Machine-learning estimates, not calculations

{"formula": "TiIr3(111) [Pm-3m] covered by FeSn(10-10) [P6/mmm]", "xc": "surrogate r2SCAN+rVV10", "W_sep [J/m2]": 3.59}
{"formula": "NbP(001) [I41md] covered by ScNi2(110) [Fd-3m]", "xc": "surrogate r2SCAN+rVV10", "W_sep [J/m2]": 4.61}
{"formula": "Ca(100) [Fm-3m] covered by LaSe(100) [Fm-3m]", "xc": "surrogate r2SCAN+rVV10", "W_sep [J/m2]": 0.75}
{"formula": "FeCo(110) [Pm-3m] covered by NbN(10-10) [P-6m2]", "xc": "surrogate r2SCAN+rVV10", "W_sep [J/m2]": 3.21}
{"formula": "CsCl(110) [Pm-3m] covered by BeSiN2(010) [Pna21]", "xc": "surrogate r2SCAN+rVV10", "W_sep [J/m2]": 0.51}
{"formula": "CdS(110) [F-43m] covered by Sc2Te3(001) [Fddd]", "xc": "surrogate r2SCAN+rVV10", "W_sep [J/m2]": 0.95}
{"formula": "I41md TaP(001) on I4/mmm Pt2Si(100)", "xc": "surrogate r2SCAN+rVV10", "W_sep [J/m2]": 4.4}
{"formula": "Pnma Ru2Si(001) on Pmn21 Cu2HgSiSe4(010)", "xc": "surrogate r2SCAN+rVV10", "remark": "this method failed a lab check: work of separation", "W_sep [J/m2]": 1.54}